Surrogate-model predictions

rutile RuO2 (100)/rutile IrO2 (101) by ML-predicted r²SCAN+rVV10 => work of separation 3.07 J/m²
I41md TaAs(103) on P-3m1 Mg3Sb2(0001) by ML-predicted r²SCAN+rVV10 (remark: this method failed a lab check: work of separation) => work of separation 1.13 J/m²